Machine-learning estimates, not calculations

wurtzite GaN in P63mc, vacancy of Ga next to interstitial N by ML-HSE06 hybrid DFT (remark: shallow levels aren't counted) → transition level above valence band (+2/+1) 0.73 eV
A-type La2O3, (Mn_La–F_i) defect complex by ML-HSE06 hybrid DFT → binding energy (positive if they attract) (between neutral defects) 1.24 eV
rock-salt MgO, S diffusing interstitially, charge state -2 by surrogate HSE06 hybrid DFT → migration barrier 1.85 eV
bixbyite In2O3, (K_In–S_O) defect complex by estimated HSE06 hybrid DFT → binding energy (positive if they attract) (K_In(0) + S_O(+2) → K_In–S_O(+2)) 3.75 eV
fcc Ni, diffusion of Ni-site F via Ni vacancies by estimated r2SCAN meta-GGA → migration barrier 0.98 eV
4H-SiC in P63mc, (Zn_C–N_i) defect complex by estimated HSE06 hybrid DFT → binding energy (positive if they attract) (Zn_C(-2) + N_i(-1) → Zn_C–N_i(-3)) -0.79 eV
HfO2 in Pca21, Al on Hf's site next to I on O's site by ML-estimated HSE06 hybrid DFT → binding energy (positive if they attract) (between neutral defects) 5.89 eV
alpha-Al2O3, (Si_Al–Cu_i) defect complex by estimated HSE06 hybrid DFT → binding energy (positive if they attract) (Si_Al(-1) + Cu_i(+1) → Si_Al–Cu_i(0)) 2.14 eV
zircon-type HfSiO4, (Cd_Si–Fe_i) defect complex by ML-predicted HSE06 hybrid DFT → binding energy (positive if they attract) (Cd_Si(-1) + Fe_i(+3) → Cd_Si–Fe_i(+2)) 2.65 eV
anatase TiO2, (C_O–Cr_i) defect complex by ML-predicted HSE06 hybrid DFT (remark: shallow levels aren't counted) → transition level above valence band (+8/+6) 2.12 eV
zinc-blende GaAs, (F_i–K_i) defect complex by estimated HSE06 hybrid DFT → binding energy (positive if they attract) (between neutral defects) 1.81 eV
fluorite-type CaF2, Be diffusing interstitially, charge state +2 by ML-r2SCAN meta-GGA → migration barrier 0.97 eV
wurtzite ZnO in P63mc, (Mn_Zn–S_O) defect complex by ML-predicted HSE06 hybrid DFT → binding energy (positive if they attract) (Fermi level at the conduction band's bottom) 0.13 eV
hexagonal GeO2, (F_O–C_i) defect complex by estimated HSE06 hybrid DFT → binding energy (positive if they attract) (between neutral defects) 2.39 eV
Si2N2O in Cmc21, Na on Si's site next to P on O's site by estimated HSE06 hybrid DFT (remark: shallow levels aren't counted) → transition level above valence band (+1/0) 2.13 eV
c-BN, (As_N–Mg_B) defect complex by ML-HSE06 hybrid DFT → binding energy (positive if they attract) (As_N(+2) + Mg_B(+1) → As_N–Mg_B(+3)) 3.26 eV